| Compound | Symmetry | System | Functional | Remark | Result |
|---|---|---|---|---|---|
| Cr(110) on Zr-ended Zr2SnC(0001) (211 MAX structure) | - | - | ML-r2SCAN+rVV10 | this method failed a lab check | interface separation energy 4.09 J m⁻² |
| Ti(0001)/SnO2(101) (rutile structure) stack | - | - | ML-r2SCAN+rVV10 | this method failed a lab check | interface separation energy 5.49 J m⁻² |
| cubic LaS(100) on a hexagonal PbI2(0001) [4H polytype] substrate | - | - | ML-r2SCAN+rVV10 with HSE06 band edges | this method failed a lab check | electron Schottky barrier -0.37 eV |
| Mg2V2O7 | P21/c | Cr on V's site, in the growth that favours it most | ML-r2SCAN with HSE06 band edges | further charges may be stable | defect formation energy at mid-gap 0.54 eV |
| CrP2 on GaN(0001) | - | - | ML-r2SCAN with HSE06 band edges | this method failed a lab check | electron Schottky barrier 0.79 eV |
| Pd2Sb(011) slab | Pnma | - | ML-r2SCAN meta-GGA | - | surface energy σ 0.82 J m⁻² |
| Cs8Zr4Ti6Si6S35Te | P1 | - | ML-r2SCAN meta-GGA | - | shear modulus μ 10.2 GPa |
| PtMn8Te20 | C2/m | - | ML-r2SCAN+rVV10 | - | ΔH_f -0.35 eV per atom |
| Sc3In contact to AlGaAs2(001) | - | - | ML-r2SCAN meta-GGA | - | interfacial energy -1.24 J m⁻² |
| LaTiRh(100) slab | P4/nmm | - | ML-DFT (PBEsol) | - | work function φ 3.13 eV |
| rutile RuO2(100) on a trigonal GaAsO4(0001) substrate, coincidence cell 3 | - | - | ML-r2SCAN+rVV10 with HSE06 band edges | this method failed a lab check | electron Schottky barrier 2.03 eV |
| crystalline Hf3ZrN4 gate electrode on a-ZrO2 | - | - | ML-r2SCAN meta-GGA | a learned potential made the glass; this method failed a lab check | EWF 3.46 eV |